{"compound": "amorphous Nb1O1.52N0.65 on monolayer WSe2", "method": "ML-r²SCAN with hybrid band edges", "remark": "a learned potential made the glass; this method failed a lab check", "electron barrier [eV]": -0.67}
{"compound": "Cs6CrPH8", "space_group": "Pnma", "method": "ML-DFT-r2SCAN", "estimated band gap [eV]": 0.91}